ML-r2SCAN+rVV10 gives CuScTe$_{2}$ in P3m1 an effective hole mass of 0.36 m_e.
ML-r2SCAN gives HfZn$_{3}$Cr$_{8}$FeS$_{18}$ in P2$_{1}$ an enthalpy of formation of -1.06 eV per atom.